Values estimated by a neural network for real and hypothetical materials (not first-principles results).

We ran ML-r²SCAN on Y2PdCl3Ga4 (space group P-4m2) and found that its −ε′/ε″ (633 nm) is 0.10.